Estimates, from a fitted model

Columns: ML-estimated formation enthalpy [eV/at.]; ML-estimated volume per atom [Å³ per atom]
FeIn3 intermetallic: -0.02 21
Nd4Si2S3O7: -3.2 15.7
SiTiS4: -1.1 21
potassium niobium thallium oxide K2NbTlO4: -2.2 19.2
tetragonal Hf3SiO8 (I-42m, No. 121): -3.7 10.6
cesium zinc hydride Cs2ZnH4: -0.33 22
orthorhombic beryllium gallium oxide BeGa2O4 (Pnma, No. 62): -2.5 9.2
orthorhombic BaMn(CN2)2 (Cmcm, No. 63): -0.55 14.6